Properties predicted by machine learning for materials that may not exist (not calculations):

We ran ML-r2SCAN+U on Zn3Si2Ni5O12 (space group Imma) and found that its electron effective mass is 0.4 m_e. When V3Ca5O13 (space group P1) is calculated with ML-DFT-HSE06, the estimated energy gap is 3.8 eV. We ran ML-DFT-r2SCAN on Mo3Zr/a-ZrO2 (remark: a learned potential made the glass) and found that its unrelaxed interfacial separation energy per unit area is 3.4 J/m². When FeSbO3 (space group I4_1/amd) is calculated with ML-GW (G₀W₀@r2SCAN), the estimated energy gap is 2.5 eV. We ran ML-DFT-HSE06 on Sm6PoO12 (space group R-3) (remark: 4f levels left out) and found that its estimated energy gap is 2.9 eV. When the (2 1 0) face of TlSbTe2 (space group Fd-3m) is calculated with ML-DFT-r2SCAN, the surface energy σ is 0.2 J/m². We ran ML-DFT-r2SCAN on the (110) surface of PdPt (space group Cmcm) and found that its electron work function is 5.2 eV. When C8H22I6N2Pb (space group P2_1/c) is calculated with ML-r2SCAN+rVV10, the electron effective mass is 0.5 m_e. When Ir2Bi2CuYO12 (space group Pc) is calculated with ML-DFT-r2SCAN, the bulk elastic modulus is 122 GPa. When ThN (111) (Fm-3m) deposited on BaTiO3 (11-20) (R3m) is calculated with ML-r2SCAN+rVV10 (remark: this method failed a lab check), the W_sep is 2.6 J/m². When the (1 0 1) face of Ti2Mn2BaO7 (space group Imm2) is calculated with ML-DFT-r2SCAN, the surface energy σ is 1.0 J/m². When Se on I's site in SbI3 (space group R-3) is calculated with ML-r2SCAN+rVV10 with HSE06 band edges (remark: further charges may be stable), the (0/−1) defect level above the top of the valence band is 0.7 eV. We ran ML-r2SCAN+rVV10 on the NbF4 homobilayer (remark: this method failed a lab check) and found that its work of separation W_sep is 0.43 J/m². When NaSr3GdV3O12F (space group P-3) is calculated with ML-DFT-HSE06, the optical dielectric constant is 3.2. We ran ML-DFT-PBEsol on VHfTe4 (space group P2/m) and found that its shear modulus is 16 GPa. We ran ML-r2SCAN+rVV10 on KIn(OH)3 (space group R-3) and found that its shear modulus is 20 GPa. We ran ML-DFT-r2SCAN on CaNi4Ga (space group Cmmm) and found that its bulk elastic modulus is 134 GPa. We ran ML-DFT-r2SCAN on the (10-10) face of Th2YKTe4 (space group R3) and found that its surface energy σ is 0.5 J/m². When CdMg4Te5S (space group P3m1) is calculated with ML-GW (G₀W₀@HSE06), the estimated energy gap is 1.9 eV. We ran ML-r2SCAN with HSE06 band edges on ErZn12 in contact with diamond (100) (remark: this method failed a lab check; 4f levels left out) and found that its φBn is 4.6 eV. When TlZrO2Cl (space group P21/m) is calculated with ML-r2SCAN+rVV10, the electron effective mass is 1.1 m_e. When the (10-1) surface of RbHgAuS2 (space group P2/c) is calculated with ML-DFT-r2SCAN, the surface energy σ is 0.2 J/m². We ran ML-r2SCAN+rVV10 on a-C53Te33H14 (mass density 2.327 g cm⁻³) (remark: a learned potential made the glass) and found that its Young's modulus is 84 GPa. When Mo12VIn11Se48 (space group Cmmm) is calculated with ML-DFT-HSE06, the estimated energy gap is 0.8 eV.